In place of calculations or measurements, all entries below give a machine-learned model's estimate of what the named method would yield. Some random noise has been added.

In this work, the minimum segregation energy (interface minus semiconductor interior, at the most favourable site) for an interface between Tl and Si(001) containing C occupying one Si site (remark: an idealized interface) at the ML-predicted r2SCAN level is about -0.2 eV.
Density functional theory with ML-predicted HSE06 puts the stepwise interstitial binding energy for a vacant site bordered by one Al in substitutional positions in germanium with the Zr_i defect attached (remark: all defects neutral) at 2.70 eV.
The ML-predicted HSE06 value of the binding energy (energy released when two neutral defects form a neutral pair) for As at a site normally held by P adjacent to F at an interstitial site in InP (F-43m) is 0.46 eV.
For a single Ru interstitial and one S atom in place of a host Ge atom in adjacent positions in the SiGe, ordered as zinc blende (the real alloy is random) lattice (remark: all defects neutral), we find the ML-predicted HSE06 pair binding energy to be 1.3 eV.
ML-predicted r2SCAN predicts the energy of segregation (dopant at the optimal interface site minus dopant in the semiconductor) for Ni5Ga3 on Si(111) with Mg at a site normally held by Si at the interface (remark: an idealized interface) to be -2.77 eV.
ML-predicted HSE06 puts the complex binding energy (sum of the two neutral formation energies minus that of the neutral pair) for monolayer WSe2 with Pt substituting for W sitting right next to the Ga_W substitutional defect at 1.3 eV.
The ML-predicted HSE06 pair binding strength (energy by which the neutral pair lies below its separate neutral constituents) for Ca on the Zn sublattice and a single Se atom replacing S side by side in ZnS is about 0.37 eV.
